Estimated by a model fitted to DFT

Q: What does ML-estimated HSE06 give for a nearest-neighbor pair of a Zn_Ti substitution and In replacing a Ti atom in anatase TiO2 (remark: shallow levels aren't counted)?
A: The ε(+2/+1) referenced to the valence band edge is 0.53 eV.

Q: What does ML-HSE06 give for the Ga_B-Cl_i pair in BN [F-43m] (remark: shallow levels aren't counted)?
A: The (0/-1) level measured from the valence band maximum is 3.97 eV.

Q: What does surrogate HSE06 give for the F_C-Cu_i complex in 4H-SiC (remark: shallow levels aren't counted)?
A: The position of the +2/+1 level above the VBM is 1.84 eV.

Q: What does ML-HSE06 give for Co at an interstitial site with As occupying one O site as its nearest neighbour in orthorhombic Si2N2O (remark: shallow levels aren't counted)?
A: The thermodynamic charge transition level (+3/+2) from the valence band is 0.05 eV.

Q: What does ML-predicted HSE06 give for interstitial Ni beside Hf at an In site in c-In2O3 (remark: shallow levels aren't counted)?
A: The (+2/+1) level measured from the valence band maximum is 1.96 eV.

Task: estimate the ML-estimated HSE06 result for substitutional Ag on the Ga sublattice paired with Ba in place of one Ga atom in zinc-blende GaP (remark: shallow levels aren't counted).
Answer: (-2/-3) level measured from the valence band maximum 1.34 eV

Q: What does ML-predicted HSE06 give for a nearest-neighbor pair of a Zr_Hf substitution and rhenium at a zirconium site in HfZrO4 [Pc] (an ordered alloy) (remark: shallow levels aren't counted)?
A: The thermodynamic charge transition level (-1/-2) from the valence band is 4.8 eV.

Task: estimate the ML-estimated HSE06 result for a complex of cadmium replacing a gallium atom and silicon replacing a nitrogen atom in α-GaN (remark: shallow levels aren't counted).
Answer: transition level above valence band (+4/+2) 1.08 eV